Properties predicted by machine learning for materials that may not exist (not simulated directly).

When a (001)-oriented AuCuIn$_4$ surface (No. 12) is calculated with ML-BEEF-vdW, on RPBE's structures, the adsorption energy of H by BEEF-vdW is 0.38 eV.

We ran ML-r²SCANh on ReNbTa$_4$La$_3$Rb$_3$O$_{21}$ (No. 1) and found that its static dielectric constant is 28.1.

We ran ML-HSE06 hybrid DFT on Mg at the Tb position in M'-type terbium orthotantalate (remark: further charges may be stable; 4f levels left out) and found that its transition level above valence band (0/-1) is 0.58 eV.

We ran ML-HSE06 + spin-orbit coupling on the InGaAs (In fraction 0.875)/ZnSe heterojunction (substrate: GaSb(001)) (remark: this method failed a lab check) and found that its electron barrier from the first layer into the second is 0.70 eV.

We ran ML-r2SCAN meta-GGA on amorphous Ga66In26Sb8 oxide (remark: a learned potential made the glass) and found that its static dielectric constant is 13.0.

When Nb$_8$LuO$_{14}$ (No. 55) is calculated with ML-r2SCAN meta-GGA, the bulk modulus is 194 GPa.

When TiCo2Al5 (I4/mmm) is calculated with ML-DFT (PBEsol), the bulk modulus is 142 GPa.

When the (001) surface of SrCuSi4O10 (P4/ncc) (from the bulk band edges) is calculated with ML-r2SCAN meta-GGA, the ionization energy is 4.19 eV.

We ran ML-HSE06 + spin-orbit coupling on In0.1875Ga0.8125N/Cd0.1875Zn0.8125O on ZnO(10−10) (remark: this method failed a lab check) and found that its hole barrier from the first layer into the second is 0.00 eV.

We ran ML-r²SCAN+rVV10 on a (001)-oriented Nb$_4$TlBr$_{11}$ surface (No. 51) and found that its surface energy is 0.17 J/m2.

When a-Co$_{35}$Ni$_{57}$Zn$_8$ is calculated with ML-r2SCAN meta-GGA (remark: a learned potential made the glass), the formation energy is 0.07 eV/atom.

We ran ML-r2SCAN meta-GGA on Al$_2$NP (No. 160) (remark: without LO-TO splitting) and found that its highest zone-center phonon frequency is 649 cm-1.

When Ti2Cd2P3 (Ibam) is calculated with ML-r²SCAN+rVV10, the formation energy is -0.67 eV/atom.

We ran ML-HSE06 hybrid DFT on SeB$_2$N$_2$H$_{10}$ (No. 2) and found that its electronic permittivity is 2.65.

We ran ML-r²SCAN+rVV10 with HSE06 band edges on a MgIn$_2$S$_4$(100)/Si(100) heterostructure, fit 3 and found that its valence offset (film less substrate) is -1.62 eV.

When the (103) surface of BaTiMnAl7Bi (P21/m) is calculated with ML-r²SCAN+rVV10, the surface energy is 0.98 J/m2.

We ran ML-r²SCAN with HSE06's shift on amorphous Sb9Te82Se9 (remark: a learned potential made the glass; this method failed a lab check) and found that its estimated Tauc gap is 0.49 eV.

When a-B$_{15}$Mo$_{21}$W$_{64}$ is calculated with ML-r2SCAN meta-GGA (remark: a learned potential made the glass), the formation energy is 0.26 eV/atom.

We ran ML-r2SCAN meta-GGA on Ca and Ti on each other's sites in Ca2TiS4 (Pnma) (charge: 0) and found that its energy to exchange two nearby atoms is 2.64 eV.

We ran ML-r2SCAN meta-GGA on ZnIr$_5$Ni$_2$B$_2$ (No. 127) and found that its formation energy is -0.20 eV/atom.

We ran ML-r2SCAN meta-GGA on the Sr_Pa–Pa_Sr double antisite in Pa$_2$SrB$_6$O$_{15}$ (No. 2) (charge: 0) and found that its energy to exchange two nearby atoms is 3.11 eV.

When Si/AlAs0.875P0.125 on GaAs0.625P0.375(110) is calculated with ML-HSE06 + spin-orbit coupling (remark: this method failed a lab check), the electron barrier from the first layer into the second is 0.21 eV.

We ran ML-HSE06 hybrid DFT on the $\mathrm{Al_{Y}}$ defect in PaYCa$_2$Sb$_4$ (No. 146) (remark: further charges may be stable) and found that its transition level above valence band (0/-1) is 0.82 eV.

When Ca2MgGe2O7 (P-421m) is calculated with ML-HSE06 hybrid DFT, the electronic permittivity is 2.81.

We ran ML-r²SCAN+rVV10 with HSE06 band edges on TiN(110)/single-layer MoSe$_2$ (remark: this method failed a lab check) and found that its electron barrier is 0.42 eV.

We ran ML-r²SCAN+rVV10 on Tl3Nb2Se4 (R3m) and found that its estimated band gap is 0.00 eV.

When amorphous As21In79 is calculated with ML-r²SCAN+rVV10 (remark: a learned potential made the glass), the Young's modulus is 42.0 GPa.

We ran ML-r²SCAN+U on NaCoAg2O3 (R32) and found that its mean electron effective mass is 1.38 m_e.

When CdBe$_8$MgTe$_{10}$ (No. 119) is calculated with ML-r²SCAN+rVV10, the mean electron effective mass is 0.46 m_e.

We ran an ML model of a dielectric-dependent hybrid + spin-orbit coupling on the PbHf$_{0.5}$Ge$_{0.5}$O$_3$/SrZr$_{0.5}$Sn$_{0.5}$O$_3$ heterojunction (substrate: Sr$_{0.5}$Pb$_{0.5}$TiO$_3$(001)) (remark: this method failed a lab check) and found that its hole barrier from the first layer into the second is 1.39 eV.

We ran ML-r²SCAN+rVV10 on Si7H7CuINO2 (P21/c) and found that its mean electron effective mass is 1.88 m_e.

We ran ML-r2SCAN meta-GGA on HgGa$_4$As$_{12}$P$_4$S$_{10}$ (No. 18) and found that its shear modulus is 12.9 GPa.